Values estimated by a neural network for known or invented materials

Q: What does ML-r2SCAN+rVV10 give for amorphous Al63In11Te26 (remark: a learned potential made the glass)?
A: The Young's modulus is 54 GPa.

Q: What does ML-DFT (r2SCAN) give for P<sub>74</sub>Al<sub>26</sub> glass (remark: a learned potential made the glass; the modulus is about 15% above a fully relaxed glass's)?
A: The Young's modulus is 66 GPa.

Q: What does ML-r2SCAN+rVV10 give for amorphous B60C29H11 at 2.052 g/cm³ (remark: a learned potential made the glass)?
A: The Young's modulus is 231 GPa.

Task: estimate the ML-r2SCAN+rVV10 result for Si<sub>0.49</sub>B<sub>0.4</sub>W<sub>0.11</sub>O<sub>0.52</sub>N<sub>0.93</sub> glass (remark: a learned potential made the glass).
Answer: Young's modulus 144 GPa

Task: estimate the ML-r2SCAN+rVV10 result for ZrO<sub>2</sub>-TiO<sub>2</sub>-SiO<sub>2</sub>-HfO<sub>2</sub> glass (25 mol% TiO<sub>2</sub>, 22 mol% SiO<sub>2</sub> and 13 mol% HfO<sub>2</sub>, balance ZrO<sub>2</sub>) (remark: a learned potential made the glass).
Answer: Young's modulus 115 GPa

Task: estimate the ML-r2SCAN+rVV10 result for amorphous Zn20Sb17As13S50 (remark: a learned potential made the glass).
Answer: Young's modulus 29.7 GPa

Q: What does ML-r2SCAN+rVV10 give for ZnO-SiO<sub>2</sub>-HfO<sub>2</sub> glass (31 mol% SiO<sub>2</sub> and 16 mol% HfO<sub>2</sub>, balance ZnO) (remark: a learned potential made the glass)?
A: The Young's modulus is 92 GPa.

Q: What does ML-r2SCAN+rVV10 give for Al<sub>0.65</sub>Si<sub>0.35</sub>O<sub>1.37</sub>N<sub>0.2</sub> glass (remark: a learned potential made the glass)?
A: The Young's modulus is 138 GPa.